WSc$_{2}$Br$_{12}$ (C2/m); ML-hybrid DFT (HSE06); estimated bandgap energy 1.39 eV
glassy Lu$_{0.49}$Zr$_{0.27}$Te$_{0.24}$O$_{1.75}$; ML-r2SCAN+rVV10 (remark: a learned potential made the glass); formation energy per atom (E$_{form}$) -3.08 eV per atom
V$_{3}$AlO$_{9}$ (C2/c), point defect Si$_\text{V}$; ML-hybrid DFT (HSE06) (remark: further charges may be stable); (−/0) acceptor level above the valence band 1.22 eV
glassy Si$_{0.75}$Al$_{0.25}$O$_{1.88}$; an ML model of a learned potential; density ρ 2.28 g/cc
BiLi$_{7}$O$_{2}$ (C2/m); ML-DFT (r2SCAN); estimated bandgap energy 1.56 eV
amorphous Te68Y24Ti8 oxide; ML-DFT (r2SCAN) (remark: a learned potential made the glass); formation energy per atom (ΔE$_{f}$) -2.01 eV per atom
Sc$_{5}$Fe (Cmmm); ML-DFT (PBEsol); room-temperature resistivity 110 μΩ cm
Bi$_{4}$Rb$_{2}$O$_{11}$ (C2/m); ML-DD-r2SCANH with spin-orbit coupling; estimated bandgap energy 2.77 eV